Machine-learning estimates, not calculations

According to surrogate r2SCAN+rVV10, orthorhombic Zr3AlN(001) grown on tetragonal Mo3B2(201) has a work of separation W_sep of 3.8 J m-2.
At the surrogate r2SCAN+rVV10 level, orthorhombic AgCuS(001) grown on tetragonal TeO2(110) shows a work of separation W_sep of 0.83 J m-2.
At the surrogate r2SCAN+rVV10 level, Pnma PtGe(011) on P-3m1 ZrTe2(0001) shows a work of separation W_sep of 0.57 J m-2.
At the surrogate r2SCAN+rVV10 level, F-43m AlAs(110) on Pnma SnSe(100) shows a work of separation W_sep of 0.31 J m-2.
According to surrogate r2SCAN+rVV10, monoclinic TaSb2(001) grown on cubic RbH(110) (remark: this method failed a lab check: work of separation) has a work of separation W_sep of 0.92 J m-2.
At the surrogate r2SCAN+rVV10 level, cubic Ir3Ge7(110) grown on cubic NiMnSb(100) shows a work of separation W_sep of 2.68 J m-2.
At the surrogate r2SCAN+rVV10 level, P4/mmm CuAu(110) on P21/m Ir4Si5(001) shows a work of separation W_sep of 2.76 J m-2.
At the surrogate r2SCAN+rVV10 level, P63/mmc Hf(10-10) on P4/mbm Hf3Ge2(111) shows a work of separation W_sep of 3.85 J m-2.